Surrogate-model predictions

ML-predicted HSE06 predicts that a nearest-neighbor pair of a W atom occupying a Hf site and a Li atom occupying a Hf site in monoclinic HfO2 (remark: shallow levels aren't counted) has a transition level above valence band (+1/-1) of 1.23 eV.
ML-estimated HSE06 gives the O_Si-Cl_i pair in 4H-SiC (remark: shallow levels aren't counted) a transition level above valence band (+1/0) of 1.95 eV.
surrogate HSE06 predicts that one W atom in place of a host Ga atom adjacent to Li on the Ga sublattice in wurtzite GaN has a binding energy (positive if they attract) (between neutral defects) of 5.18 eV.
ML-predicted r2SCAN predicts that Se_int in the +2 charge state in La2O3 (hexagonal) has a rate-limiting migration barrier of 1.36 eV.
surrogate HSE06 gives Te on the Si site next to interstitial Cr in c-Si a E_B (neutral) of 0.75 eV.
ML-HSE06 gives Zn on Y's site next to interstitial O in bixbyite Y2O3 (remark: shallow levels aren't counted) a thermodynamic charge transition level (0/-1) from the valence band of 1.45 eV.
ML-estimated r2SCAN gives Sc on Ni moving with a neighbouring V_Ni in fluorite-type NiSi2 a rate-limiting migration barrier of 3.3 eV.
estimated HSE06 gives substitutional C on the Ge sublattice paired with substitutional F on the Ge sublattice in diamond-cubic Ge (space group Fd-3m) (remark: shallow levels aren't counted) a transition level for +2/+1 relative to the VBM of 0.13 eV.
ML-predicted HSE06 gives interstitial Li next to interstitial N in low quartz (SiO2) a binding energy of the complex formed via Li_i(-1) + N_i(-1) → Li_i–N_i(-2) of 0.13 eV.
ML-HSE06 gives a nearest-neighbor pair of a tin atom occupying an aluminum site and a germanium atom occupying an aluminum site in wurtzite AlN a binding energy of the pair in charge state -2 of 0.37 eV.
ML-estimated HSE06 gives one Na atom in an interstitial position as a nearest neighbour of Na at an interstitial site in monoclinic ZrO2 (remark: shallow levels aren't counted) a +2/0 level relative to the VBM of 4.85 eV.
ML-estimated HSE06 predicts that the Nb_Ga-Sr_Ga pair in zinc-blende GaAs has an association energy for Nb_Ga(+1) + Sr_Ga(-1) → Nb_Ga–Sr_Ga(0) of 0.41 eV.
estimated HSE06 predicts that substitutional Zn on the Ga site with Cu on the Ga sublattice as its nearest neighbour in β-Ga2O3 (remark: shallow levels aren't counted) has a transition level for -1/-2 relative to the VBM of 2.15 eV.
surrogate HSE06 gives an interstitial Fe atom and Sn on the Ti sublattice side by side in rutile TiO2 (space group P42/mnm) a binding energy of the 0 complex of -0.02 eV.
estimated HSE06 gives a nearest-neighbor pair of a Na atom at an interstitial site and Al substituting for In in bixbyite In2O3 a E_B (neutral) of 0.22 eV.
ML-estimated HSE06 gives a complex of an iron interstitial and a nickel interstitial in rock-salt MgO (remark: shallow levels aren't counted) a 0/-1 charge-state transition energy above the VBM of 6.48 eV.
surrogate HSE06 predicts that one Si atom in place of a host Sc atom and an extra Li atom between lattice sites on neighbouring sites in cubic Sc2O3 (space group Ia-3) (remark: shallow levels aren't counted) has a transition level below conduction band (+2/0) of 1.1 eV.
ML-estimated HSE06 predicts that substitutional Al on the B sublattice paired with an extra, interstitial Mn atom in bulk hexagonal BN (remark: shallow levels aren't counted) has a 0/-1 level relative to the VBM of 4.53 eV.
ML-predicted HSE06 predicts that the Pt_C-Sn_C complex in diamond (remark: shallow levels aren't counted) has a ε(+1/0) referenced to the valence band edge of 1.51 eV.
ML-HSE06 predicts that Li on Al's site next to Si on O's site in α-Al2O3 has a binding energy (positive if they attract) (between neutral defects) of 6.33 eV.
estimated HSE06 predicts that Mo on the Si sublattice and the Cu_i defect side by side in ZrSiO4 (space group I41/amd) has a defect-pair binding energy for Mo_Si(-1) + Cu_i(+1) → Mo_Si–Cu_i(0) of 1.27 eV.
estimated HSE06 predicts that Ge on La's site next to S on O's site in rhombohedral perovskite LaAlO3 (remark: shallow levels aren't counted) has a (+7/+5) level measured from the valence band maximum of 0.25 eV.
ML-predicted HSE06 predicts that a nearest-neighbor pair of Sr substituting for Si and O substituting for N in orthorhombic Si2N2O has a binding energy for O_N(+1) + Sr_Si(+1) → O_N–Sr_Si(+2) of 1.24 eV.
ML-estimated HSE06 predicts that a Na_In substitution next to Nb replacing an In atom in zinc-blende InP has a pair binding energy (Na_In(-2) + Nb_In(+1) → Na_In–Nb_In(-1)) of 0.74 eV.